# Estimates from a network trained on simulations for real and hypothetical materials (not calculations)

We ran ML-r2SCAN meta-GGA on amorphous Si63Al28Sr9 oxide (remark: a learned potential made the glass) and found that its form. energy is -3.02 eV per atom.
When the (111) surface of SrAlMoO6 (Fm-3) is calculated with ML-RPBE, the H adsorption energy (RPBE) is -2.10 eV.
When a Ba2PCl (10-14)/tetragonal BaTiO3 (100) stack, lattice match 2 is calculated with ML-r²SCAN+rVV10 with HSE06 band edges, the Ev(Ba2PCl) - Ev(BaTiO3) is 2.66 eV.
We ran ML-r²SCAN+rVV10 on Sc10CrSiB16 (Ccce) and found that its bulk elastic modulus is 170 GPa.